Learned estimates of DFT results for materials that may not exist (not first-principles results).

compound & symmetry & case & theory & remark & result \\
\hline
Ca$_3$SO$_6$ & R$\bar{3}$, No. 148 & - & ML-G0W0 with spin-orbit coupling & - & predicted electronic band gap 7.3 eV \\
CaBTaO$_5$ & P2$_1$/c, No. 14 & - & ML-r²SCAN & - & clamped-ion dielectric permittivity ε(∞) 3.8 \\
Ga$_5$C$_3$N & P6$_3$mc, No. 186 & native nitrogen interstitial ($\mathrm{N_{i}}$) & ML-r²SCAN with HSE06 band edges & further charges may be stable & (0/−) charge transition level above the VBM 0.6 eV \\
GdMgScO$_4$ & R$\bar{3}$m, No. 166 & - & ML-TASK & - & predicted electronic band gap 4.9 eV \\
β-Ga2O3/β-Al0.5In0.5GaO3 on β-Al0.75In0.5Ga0.75O3(001) & - & - & an ML model of a dielectric-dependent hybrid+SOC & this method failed a lab check & conduction band offset of β-Al$_{0.5}$In$_{0.5}$GaO$_3$ with respect to β-Ga$_2$O$_3$ 0.1 eV \\
amorphous Y89Al11 oxide & - & - & ML-r²SCAN+rVV10 & a learned potential made the glass & density 4.9 g/cm3 \\
Sr$_3$TeS$_2$ & Immm, No. 71 & - & ML-r²SCAN and r²SCAN+rVV10 & - & static dielectric constant 11 \\
amorphous Zr93Ba7 oxynitride with 20% N & - & - & ML-r²SCAN+rVV10 & a learned potential made the glass & modulus of elasticity 131 GPa \\